- triclinic AlCoH8C3O6 (P1): ML-r2SCAN+rVV10 hole mass 21.5 m_0
- trigonal Zr6ON (P-31c): ML-DFT-r2SCAN formation energy per atom -1.26 eV/atom
- hexagonal InGeMn (P6_3/mmc): ML-DFT-r2SCAN estimated Eg 0.00 eV
- tetragonal Ni7Be4Pb (P4mm): ML-DFT-r2SCAN bulk modulus K 134 GPa
- I4_1/amd In2S3 (001) on a P6_3/mcm Hf5Ge3 (10-10) substrate: ML-r2SCAN+rVV10 (remark: this method failed a lab check) interfacial work of separation 2.82 J m-2
- KNbO3/LaAl0.5Sc0.5O3 grown on SrZrO3(001): an ML model of a dielectric-dependent hybrid with spin–orbit coupling (remark: this method failed a lab check) conduction band offset ΔEc (positive if lower in KNbO3) 3.09 eV
- AgVO3·H2O (Pnma), Cr on V's site: ML-r2SCAN+rVV10 with HSE06 band edges (remark: further charges may be stable) (+1/0) CTL above the VBM 1.20 eV
- P-6m2 NbN(10-10) on R-3m GeSb2Te4(0001): ML-r2SCAN+rVV10 with HSE06 band edges (remark: this method failed a lab check) electron injection barrier 0.51 eV
- melt-quenched amorphous Al0.39Ta0.27Nb0.25Si0.09: ML-DFT-r2SCAN (remark: a learned potential made the glass) formation energy relative to the pure elements -0.17 eV/atom
- rhombohedral Fr3WO3F3 (R3): ML-DFT-r2SCAN ε∞ 2.71
- amorphous Be0.5Zr0.5O1.09N0.27 on 4H-SiC: ML-r2SCAN with hybrid band edges (remark: a learned potential made the glass; this method failed a lab check) conduction-band offset ΔEc (barrier for electrons) 0.25 eV
- rhombohedral ScNbMn4(11-20) surface (R3m): ML-DFT-PBEsol work function φ 4.21 eV